Every entry in this file is a machine-learned estimate of what the listed functional would return, not a calculated or measured result. Some random noise has been added.

Within estimated HSE, the incremental interstitial binding energy for interstitial Co attached to a vacant site bordered by one S in substitutional positions in silicon (remark: all defects neutral) comes to about 3.6 eV.
Method: estimated HSE; property: binding energy (positive if they attract) (between neutral defects); structure: S on N's site next to interstitial Ta in beta-Si3N4 (P63/m); value: 0.1 eV.
Based on estimated r²SCAN, the relaxed film-substrate work of separation for zinc blende-structured SiC(110) coated with Au(111), with 12.8 atoms/nm² of N at the boundary (remark: not checked against measurements) is estimated at 0.19 J/m².
The binding energy (energy released when two neutral defects form a neutral pair) for a defect pair in 1L MoTe₂ with S substituting for Mo next to substitutional Sr on the Te site, according to estimated HSE, is about 1.8 eV.
System: the complex formed when an extra Pt atom between lattice sites joins a cluster of three Se substituted next to a vacancy in diamond-cubic Ge (Fd-3m); functional: estimated HSE; trap binding energy (last interstitial only, all species neutral, positive if trapped): 2.01 eV.
At the estimated HSE level, the stepwise interstitial binding energy for diamond-cubic germanium containing the Cu_i defect attached to a vacancy with four Te on neighbouring lattice sites (remark: all defects neutral) is 1.2 eV.
What does estimated r2SCAN+rVV10 give for the interfacial work of separation of Si-terminated CoSi(111) coated with Sb(0001), with Cl at an areal density of 6.0 nm^-2 at the boundary (remark: this method has passed no lab check, and failed one on pairs that react)? 0.3 J/m².
Modelling a complex of an interstitial Mn atom and an interstitial Mn atom in zincblende Si0.5Ge0.5 (compositionally ordered alloy) with estimated HSE, one finds that the binding energy (positive if they attract) (between neutral defects) is 1.6 eV.
When Cd(0001) on YTaO₄(1̄11) with C at a dose of 9.4e14 cm^-2 where the two meet (remark: not checked against measurements) is treated with estimated r²SCAN, the film-substrate work of separation (including relaxation, with the impurity remaining on the surface where it is more stable) is about 0.2 J/m².
The estimated r²SCAN data give the best-site segregation energy for substitutional S placed at the Ti₃Pt₅-on-Si(110) interface (remark: an idealized interface) as -2.0 eV.
For reference, the estimated r2SCAN+rVV10 relaxed separation energy per unit area for the In(101)/ZrC(110) boundary decorated with 13.9 atoms/nm² of S (remark: this method has passed no lab check, and failed one on pairs that react) is 1.3 J/m².
The binding energy E_b (neutral pair from neutral constituents, energy cost of separating the pair) obtained with estimated HSE for a titanium–platinum defect pair (Tiᵢ–Pt(Ge)) in α-germanium is about 2.0 eV.
Next is the (Cl_O–Br_O) defect complex in rock-salt MgO, where estimated HSE puts the pairing energy (> 0 is attractive) for neutral defects at -0.2 eV.
Q: What is the estimated r2SCAN+rVV10 impurity-modified work of separation for CoSi(110) coated with Cu(001), with Si impurities at 5.5e14 cm⁻² at the boundary (remark: this method has passed no lab check, and failed one on pairs that react)? A: about 3.2 J/m².
Based on estimated r2SCAN+rVV10, the relaxed work of separation (cost per unit area of detaching the film, with the impurity on the more favourable face) for the interface between Ag(001) and corundum-structured Al₂O₃(0001) containing a sheet density of 6.1e14 S atoms per cm² (remark: this method failed a lab check: a work of adhesion's change between two substrates) is estimated at about 0.92 J/m².
As for the manganese-hafnium pair (Mn_i–Hf_i) in α-Ge, the Eb for neutral pair from neutral constituents (positive means attraction) with estimated HSE comes out at 2.1 eV.
Note on Sn on a host lattice site at the plane of contact between Bi and Si(111) (remark: an idealized interface): segregation energy (dopant energy at the best interface site minus that inside the semiconductor) with estimated r²SCAN is -0.4 eV.
The table lists the estimated r²SCAN relaxed work of separation (impurity left on the energetically preferred surface) for the Sr(111)/N-terminated Ta₂N(1̄21̄1) stack with C at 2.00 monolayer coverage between the layers (remark: not checked against measurements) as 1.9 J/m².
